Neural-network predictions for possibly hypothetical materials (not simulated directly).

ML-r2SCAN meta-GGA predicts that a (0 0 1) slab of Hf4ZnO2 (Cmcm, #63) has a surface energy of 1.77 J/m2.
an ML model of the study of adsorption in HSE06+D4 (starting from r²SCAN's structures) predicts that a (1 1 0) slab of Mg2NiTa2O8 (C2/c, #15) has a H adsorption energy (HSE06+D4) of 0.32 eV.
ML-r2SCAN meta-GGA predicts that Ca5Ta4O15 (P-3m1, #164) has a mh of 2.96 m_e.
ML-r²SCAN with HSE06's shift predicts that non-crystalline B-Mg-Ca-O (cation ratio B:Mg:Ca = 41:37:22) (remark: a learned potential made the glass; this method failed a lab check) has a predicted Tauc gap of 5.98 eV.
ML-r²SCAN+rVV10 predicts that Al7YN8 (Cm, #8) has a predicted energy gap of 3.73 eV.
ML-r2SCAN meta-GGA predicts that MoIrB2 (Pmn21, #31) has a predicted energy gap of 0.00 eV.
ML-r2SCAN meta-GGA gives Ra and Sr on each other's sites in Ra7SrTi8O24 (I4mm, #107) (charge: 0) a formation energy of a pair of neighbouring anti-site defects of -0.06 eV.
an ML model of the study of a defect (r²SCAN, against HSE06's band edges) gives interstitial Na in MgMoO4 (C2/m) (remark: further charges may be stable) an energy of formation of the defect with the Fermi energy at the gap centre, in the growth limit that favours it of 0.06 eV.
ML-r2SCAN meta-GGA predicts that La5InAl5 (P-6m2, #187) has an E_form of -0.49 eV atom⁻¹.
ML-DD-r²SCANH with spin-orbit coupling gives Li2Mg2Br3Cl3 (Pm, #6) a predicted energy gap of 7.49 eV.
ML-r2SCAN meta-GGA gives Ru3Zr on a-SiO2 (remark: a learned potential made the glass; this method failed a lab check) an eWF of 4.07 eV.
ML-r2SCAN meta-GGA predicts that YMgZn2Co2Pd4 (I4/mmm, #139) (remark: without LO-TO splitting) has a highest phonon wavenumber at q = 0 (without LO–TO splitting) of 283 cm⁻¹.
ML-r²SCAN+U gives Bi6Cu5O12 (P-1) a mh of 6.1 m_e.
ML-HSE06 hybrid DFT predicts that a Th self-interstitial (Th_i) in MgThAs2 (I-42d, #122) (remark: further charges may be stable) has a (0/1+) thermodynamic transition level above the valence band edge of 1.15 eV.
ML-r²SCAN+rVV10 predicts that Ca2Mn2Si2C (I4/mmm, #139) has a bulk modulus K of 74 GPa.
ML-r²SCAN+rVV10 predicts that amorphous Mo91Hf9 oxynitride with 16% N (remark: a learned potential made the glass) has a modulus of elasticity of 74 GPa.